Properties predicted by machine learning for possibly hypothetical materials (not calculations):

Ti4Al3B2 (space group P4/mmm) by ML-r²SCAN => bulk modulus B0 141 GPa
Ca(BH4)2 (space group P42/m) by ML-r²SCAN => bulk modulus B0 21.9 GPa
AcGaN2 (space group Pmmn) by ML-r²SCAN => bulk modulus B0 137 GPa
ScVC (space group Pmmn) by ML-r²SCAN => bulk modulus B0 119 GPa
As2Mn2O7 (space group Fd-3m) by ML-r2SCAN+U => bulk modulus B0 196 GPa
Zr3FeCo2Rh6Au (space group Cmmm) by ML-r²SCAN => bulk modulus B0 200 GPa
KMg2Cd3 (space group P6/mmm) by ML-r²SCAN => bulk modulus B0 31.5 GPa
Ca4GeN4 (space group P21/c) by ML-r²SCAN => bulk modulus B0 93 GPa